{"formula": "cubic LaRu₂(111)/hexagonal ZrNi₃(0001), coincidence cell 2", "xc": "ML-r2SCAN+rVV10", "work function of the film minus that of the substrate [eV]": -1.97}
{"formula": "P42/mnm RuO2(100) on P63/mcm Y5Si3(0001)", "xc": "ML-r2SCAN+rVV10", "work function of the film minus that of the substrate [eV]": 3.20}
{"formula": "rock-salt TbTe(100)/orthorhombic NiSi(111)", "xc": "ML-r2SCAN+rVV10", "work function of the film minus that of the substrate [eV]": -1.31}
{"formula": "C15 ScNi₂(110)/tetragonal TiAl₃(001)", "xc": "ML-r2SCAN+rVV10", "work function of the film minus that of the substrate [eV]": 0.10}
{"formula": "B2 HoRh(111)/orthorhombic Nb₂B₃(010)", "xc": "ML-r2SCAN+rVV10", "work function of the film minus that of the substrate [eV]": -0.24}
{"formula": "tetragonal TaP(101)/hexagonal ScB₂(112̄0)", "xc": "ML-r2SCAN+rVV10", "work function of the film minus that of the substrate [eV]": 1.16}
{"formula": "Fm-3m YH2(111) on Pnnm CrB4(101)", "xc": "ML-r2SCAN+rVV10", "work function of the film minus that of the substrate [eV]": -2.44}
{"formula": "fluorite-type PtIn₂(110)/cubic PdCu₃(110)", "xc": "ML-r2SCAN+rVV10", "work function of the film minus that of the substrate [eV]": -0.01}
{"formula": "Cmcm TaB(111) on C2/m Hf2Te(100)", "xc": "ML-r2SCAN+rVV10", "work function of the film minus that of the substrate [eV]": 0.48}
{"formula": "tetragonal Sn(100)/D03 Fe₃Si(110)", "xc": "ML-r2SCAN+rVV10", "work function of the film minus that of the substrate [eV]": -0.74}
{"formula": "orthorhombic Ti₃B₄(001)/monoclinic Ta₂Te₃(201̄)", "xc": "ML-r2SCAN+rVV10", "work function of the film minus that of the substrate [eV]": -1.01}
{"formula": "Pm-3m LaPd3(110) on Pm-3m RuAl(110)", "xc": "ML-r2SCAN+rVV10", "work function of the film minus that of the substrate [eV]": -0.66}
{"formula": "bcc Ta(110)/rhombohedral LiPb(011̄2)", "xc": "ML-r2SCAN+rVV10", "work function of the film minus that of the substrate [eV]": 1.05}
{"formula": "fcc Cu(111)/orthorhombic V₆Si₅(110)", "xc": "ML-r2SCAN+rVV10", "work function of the film minus that of the substrate [eV]": 0.04}
{"formula": "tetragonal Hf₂Si(211)/cubic MgAg(110)", "xc": "ML-r2SCAN+rVV10", "work function of the film minus that of the substrate [eV]": 0.11}
{"formula": "cubic TaC(100)/hexagonal Hf(101̄1), coincidence cell 3", "xc": "ML-r2SCAN+rVV10", "work function of the film minus that of the substrate [eV]": -0.38}
{"formula": "Pnma NiGe(011) on Pm-3m LaPd3(111)", "xc": "ML-r2SCAN+rVV10", "work function of the film minus that of the substrate [eV]": 1.03}
{"formula": "fcc Rh(100)/CsCl-type PrHg(100)", "xc": "ML-r2SCAN+rVV10", "work function of the film minus that of the substrate [eV]": 1.91}
{"formula": "hexagonal Zr(0001)/1T-PdTe₂(0001)", "xc": "ML-r2SCAN+rVV10", "work function of the film minus that of the substrate [eV]": -0.46}
{"formula": "orthorhombic CaAg(010)/fcc Ag(110)", "xc": "ML-r2SCAN+rVV10", "work function of the film minus that of the substrate [eV]": -1.51}
{"formula": "Fm-3m Ni(111) on P4/mbm V3B2(201)", "xc": "ML-r2SCAN+rVV10", "work function of the film minus that of the substrate [eV]": 0.32}
{"formula": "α-V₂C(110)/Td-WTe₂(001), coincidence cell 2", "xc": "ML-r2SCAN+rVV10", "work function of the film minus that of the substrate [eV]": -0.90}
{"formula": "cubic V₃Si(111)/hexagonal PdTe(101̄0)", "xc": "ML-r2SCAN+rVV10", "work function of the film minus that of the substrate [eV]": -1.11}
{"formula": "Fm-3m Al(110) on Pm-3m TaIr3(110), fit 2", "xc": "ML-r2SCAN+rVV10", "work function of the film minus that of the substrate [eV]": -0.47}